Estimates, from a fitted model

# ML-estimated thermal conductivity [W/(m K)]; ML-estimated modulus of compression [GPa]; ML-estimated volume per atom [Å³]; ML-estimated Debye temperature [K]; ML-estimated formation enthalpy [eV/atom]
Ca3GaAs3: 1.81 51 24.7 304 -1.10
Rb2CoS2: 1.44 25 28.5 191 -1.07
Ba5Cr2Sb6: 1.05 35 34.9 175 -0.86
Tl3BiSe4: 0.345 28 29.0 127 -0.33
In3Nb: 5.4 90 20.9 302 -0.09
CsBiTe2: 0.57 26 40.3 145 -0.63
YSbSe2O: 1.65 60 22.2 221 -1.73
Mg2Ge0.23Si0.77: 4.04 55 21.4 549 -0.26
K2Cu2O3: 2.97 47 16.72 290 -1.20
P-1 AlGe2HO6: 5.8 68 10.97 507 -2.22
SrSi2O5: 2.76 110 11.97 554 -3.26
Na3P0.97Ti0.03Se4: 0.85 23 24.8 185 -0.89
HfRhIn: 9.1 150 18.53 237 -0.72
GaGeTe3: 1.04 35 29.8 181 -0.27
Pnnm Rb4Se3: 0.66 17 38.0 149 -1.14
Re3Au: 45.1 310 15.16 368 0.07